amorphous Sn11As8Te3Se78 / ML-r²SCAN+rVV10 (remark: a learned potential made the glass) / formation energy E_f 0.0 eV atom⁻¹
TlHgO(PO4) [C2/c] / ML-DFT-r2SCAN / hole effective mass 2.1 mₑ